These calculated values have been blurred a little, so none is exact.

For the E(impurity at interface) − E(impurity in bulk Ge) for Al in place of Ge or Si at the interface of Si0.5Ge0.5 on Ge(001) (1.55×10¹⁴ per cm²) (remark: the alloy is an ordered stand-in), the approximate HSE06 value is 0.07 eV.
The entry for Sn for Si in the film (site 1, with 4 Si as neighbours) at a contact of amorphous Ti0.33Si0.67 on Si, sample 3 records the approximate HSE06 with spin–orbit coupling change in n-type Schottky barrier height as 0.0 eV.
In this work, the ΔE relative to the closest pair (lowest found, q = +2, d = 5.55 Å) for As on Si's site next to P on Si's site in zinc-blende SiGe (F-43m, an ordered alloy) (remark: As_Si–P_Si can rearrange into a lower defect) at the approximate r2SCAN level is 0.15 eV.
We consider the C-decorated (10-15) grain boundary of Ru (interstitial site no. 2), for which the approximate r2SCAN (VASP, on a learned potential's structure, cutoff ev: 450, mesh ang: 32, semicore: True) energy of segregation per defect is about -1.06 eV.
